Neural-network predictions for known or invented materials (not simulated directly)

ML-GW (G0W0 from r2SCAN) predicts that Mg$_{2}$Nb$_{2}$O$_{7}$ in #227 has a predicted band gap of 3.67 eV.
ML-DFT (r2SCAN) predicts that CrVAs₄ in #8 has a bulk modulus of 99 GPa.
ML-DFT (r2SCAN) gives TiNb6MoC8 in P4/mmm a predicted band gap of 0.00 eV.
ML-DFT (r2SCAN) gives the (01$\bar{1}$2) Ba$_{6}$Zr$_{4}$Ag$_{2}$Pd$_{3}$Rh surface in #164 a surface energy of 0.51 J/m2.
ML-r2SCAN+rVV10 predicts that KBa$_{8}$Cu$_{8}$P$_{8}$ in #10 has an energy of formation of -0.84 eV/atom.
ML-DFT (r2SCAN) gives Si/Ba site exchange in BaPt$_{4}$Si$_{4}$ in #87 (charge: 0) an energy to exchange two nearby atoms of 5.15 eV.
ML-r2SCAN+rVV10 predicts that MgSn2Ge2SbAs5 in Cc has a predicted band gap of 0.38 eV.
ML-r2SCAN+rVV10 predicts that a ZrGeO$_{4}$(112) [I4$_{1}$/a]/Ba$_{5}$Nb$_{4}$O$_{15}$(0001) [P$\bar{3}$m1] stack (remark: this method failed a lab check) has a work of separation of 0.95 J/m².
ML-r2SCAN+rVV10 with HSE06 band edges predicts that the In(101)–MoSSe monolayer (S side down) interface (remark: this method failed a lab check) has an electron barrier of 0.18 eV.
ML-DFT (r2SCAN) predicts that Ca$_{3}$Ge$_{2}$Pt$_{3}$Se$_{6}$S$_{2}$ in #5 has a shear modulus of 15.2 GPa.
ML-r2SCAN+rVV10 gives a Pd$_{5}$B$_{2}$(100) [C2/c]/ZrCl$_{2}$(0001) [R3m] stack, fit 2 (remark: this method failed a lab check) a work of separation of 0.60 J/m².
ML-DFT (r2SCAN) predicts that Ce$_{3}$Th$_{9}$B$_{16}$N$_{4}$ in #183 has an energy of formation of -0.91 eV/atom.
ML-DFT (r2SCAN) predicts that Ru$_{6}$Bi$_{5}$ in #193 has a bulk modulus of 115 GPa.
ML-DFT (r2SCAN) gives Cs2Lu2Sc2O7 in P212121 a mean electron mass of 1.00 m_e.
ML-DFT (r2SCAN) predicts that amorphous Ni59Fe22P19 (remark: a learned potential made the glass) has a formation energy of -0.21 eV/atom.
ML-DFT (r2SCAN) gives a RuO$_{2}$ contact to BeTe(110) an interface energy of -3.42 J/m².
ML-r2SCAN+rVV10 predicts that the (211) Ba$_{3}$Sb$_{4}$La$_{12}$ surface in #229 has a surface energy of 0.81 J/m2.
ML-hybrid DFT (HSE06) predicts that Cs$_{2}$Mn$_{2}$BrClO$_{2}$ in #2 has a predicted band gap of 3.72 eV.
ML-DFT (r2SCAN) gives Va$_{\mathrm{C}}^{×}$ in Tm(HCO$_{2}$)$_{3}$ in #160 (under carbon-rich conditions) a defect formation energy of 2.27 eV.
ML-r2SCAN+rVV10 gives a MgF$_{2}$(101) [P4$_{2}$/mnm]/LaNi$_{2}$(110) [Fd$\bar{3}$m] stack (remark: this method failed a lab check) a work of separation of 1.07 J/m².
ML-DFT (r2SCAN) predicts that the (102) KVF$_{6}$ surface in #132 (from the bulk band edges) has an ionization energy of 9.84 eV.
ML-DFT (r2SCAN) gives Ca$_{2}$ErMn$_{12}$Au$_{3}$ in #176 an energy of formation of -0.16 eV/atom.
ML-r2SCAN with HSE06 band edges predicts that Li$_{\mathrm{Mg}}$ in Mg$_{8}$B$_{5}$N$_{10}$I in #74 (growth conditions giving the lowest defect formation energy) (remark: further charges may be stable) has a formation energy with Fermi level in mid gap of 2.05 eV.
ML-DD-RSH-CAM gives Se$_{\mathrm{O}}$ in Cs$_{2}$AgNbO$_{4}$ in #70 (remark: further charges may be stable) a transition level above valence band (0/-1) of 5.18 eV.